# Properties predicted by machine learning (not simulated directly)

With ML-HSE06, we obtain for CaGa$_4$As$_4$S in R3m, no. 160 a ΔH$_f$ of -0.74 eV per atom.